| Compound | Symmetry | Theory | Lowest free-carrier plasma energy [eV] |
|---|---|---|---|
| La₂Ir₃Si | No. 166 | ML-r²SCAN | 4.16 |
| Sc₂ZrAgS | No. 123 | ML-r²SCAN | 2.41 |
| BaGa₂Pd₄ | No. 139 | ML-r²SCAN | 3.98 |
| ZrZn₆Pt | No. 123 | ML-r²SCAN | 4.21 |
| PrMgGa₃ | No. 63 | ML-r²SCAN | 2.62 |
| La2GaAuSi2 | P-6m2 | ML-r²SCAN | 2.43 |
| CoMnSb₆ | No. 12 | ML-r²SCAN | 1.90 |
| YZrCo₂Ga₄ | No. 38 | ML-r²SCAN | 2.32 |
| Pd5NiGe2 | Immm | ML-r²SCAN | 2.80 |
| Y₆SnS₅ | No. 12 | ML-r²SCAN | 3.86 |
| MoCrAl₄ | No. 22 | ML-r²SCAN | 1.59 |
| Po₂CrTaO | No. 123 | ML-r²SCAN | 1.67 |
| Y₆PtAs₂Se₃ | No. 107 | ML-r2SCAN+rVV10 | 1.84 |
| TiCo2Ni | I4/mmm | ML-r²SCAN | 4.33 |
| IrMo₃ | No. 194 | ML-r²SCAN | 5.37 |
| Ti4CrRh3 | P4/mmm | ML-r²SCAN | 2.50 |
| Ti₅Al₂Ge | No. 139 | ML-r²SCAN | 2.38 |
| KCu₄Ge₆Se₅ | No. 63 | ML-r2SCAN+rVV10 | 0.58 |
| Ge₄FeBi₂ | No. 111 | ML-r²SCAN | 1.32 |
| Sr₂Ni₃AgGe₄ | No. 115 | ML-r²SCAN | 3.34 |
| IrPt₅ | No. 12 | ML-r²SCAN | 6.04 |
| La4Ti3Al6VCu2 | Pmm2 | ML-r²SCAN | 1.23 |
| PdZr₅Te₁₀ | No. 2 | ML-r2SCAN+rVV10 | 1.04 |
| Ir₂NiSi | No. 139 | ML-r²SCAN | 4.39 |